These calculated values have been blurred a little, so none is exact.

Modelling an AuCu contact to c-BN(001) (remark: this method failed its lab check) with approximate r²SCAN with HSE06 band edges, one finds that the hole barrier is about 2.42 eV.
For hexagonal NbN(10-10) on top of KPrS2(10-14) (remark: this method failed a lab check: a barrier's change between two metals on one substrate; 4f levels left out), the hole barrier at the approximate r²SCAN+rVV10 with HSE06 band edges level of theory is about 1.1 eV.
Modelling the a-Al0.8Si0.2O1.37N0.15–GaN interface (remark: a learned potential made the glass) with approximate r²SCAN with hybrid band edges, one finds that the hole barrier is about 0.84 eV.
For reference, the approximate r²SCAN with HSE06 band edges hole barrier for a K contact to α-Ga2O3(0001) (remark: this method failed its lab check) is 5.4 eV.
With the approximate r²SCAN+rVV10 with HSE06 band edges functional, the hole barrier for CuAl(001) on top of SrTiO3(100) (remark: this method failed a lab check: a barrier's change between two metals on one substrate) works out to 3.48 eV.
